ML estimates for possibly hypothetical materials (not simulated directly):

formula	symmetry	case	functional	remark	transition level above valence band (+1/0) [eV]
tetragonal ordered Cd<sub>0.2</sub>Zn<sub>0.8</sub>O	#119	Cl<sub>O</sub> center	ML-HSE06	further charges may be stable	1.85
tetragonal silver thiogallate	#122	vanadium-for-gallium substitution	ML-r2SCAN with HSE06 band edges	further charges may be stable	0.65
B1 Cl2 K1 O3 Zn2	R32	N incorporated on the O sublattice (N_O)	ML-r2SCAN with HSE06 band edges	further charges may be stable	0.28
monoclinic Cs<sub>3</sub>PO<sub>3</sub>S	#11	O<sub>i</sub> center	ML-r2SCAN with HSE06 band edges	further charges may be stable	0.74